Q: What does ML-r²SCAN+rVV10 give for amorphous Si81P19 oxynitride with 13% N (remark: a learned potential made the glass)?
A: The Young's modulus of elasticity is 80 GPa.

Q: What does ML-r²SCAN+rVV10 give for glassy Si₉Se₉S₈₂ (remark: a learned potential made the glass)?
A: The Young's modulus of elasticity is 11 GPa.